Estimates, from a fitted model

# ML-estimated highest Raman-active frequency [cm-1]; ML-estimated formation enthalpy [eV/at.]; ML-estimated Debye temperature [K]; ML-estimated shear modulus μ [gigapascals]
LuRu2Ge2 = 299 -0.64 275 56
Ba2Sc2ZnO6 = 689 -3.27 406 62
Cd0.95Ni0.05Se = 203 -0.67 179 15.0
CaIr6 (Fddd) = 245 -0.16 334 138
HoCrO1.2S1.8 = 546 -2.30 368 58
TbAuGe0.2As0.8 = 203 -0.99 237 44.0
LiCNS = 2142 -0.39 246 7.3
CdH2S2 = 2685 -0.39 203 9.3